Surrogate-model predictions (not calculations):

ML-r2SCAN predicts that half-Heusler BiRhHf has a first-moment Debye temperature of 254 K.
ML-r2SCAN predicts that Pd<sub>4</sub>Ag<sub>2</sub>Zn<sub>5</sub>V<sub>2</sub>Sc<sub>5</sub> (No. 160) has an inverse volume compressibility of 108 GPa.
ML-r2SCAN predicts that Pt<sub>4</sub>Pd<sub>5</sub>CoSc<sub>10</sub> (No. 139) has an unscreened Drude plasma frequency ħω_p of 4.8 eV.
ML-r2SCAN gives ZrFe<sub>2</sub>Sc<sub>4</sub> (No. 71) an electronic density of states at the Fermi level N(E<sub>F</sub>) of 0.9 per eV per atom.
ML-r2SCAN gives PtAs4 (R-3m) a spin-orbit-corrected formation energy per atom of -0.1 eV atom⁻¹.
ML-r2SCAN gives BrLaPt10 (Pmmm) a predicted band gap including spin-orbit coupling of 0.0 eV.
ML-r2SCAN shifted to the HSE06 gap gives RbNa2Au3F12 (C2) a refractive index in the long-wavelength limit of 1.58.
ML-r2SCAN+rVV10 gives Cr<sub>2</sub>P<sub>2</sub>Se<sub>3</sub>S<sub>3</sub> (No. 1) a second-order elastic constant C<sub>66</sub> of 29 GPa.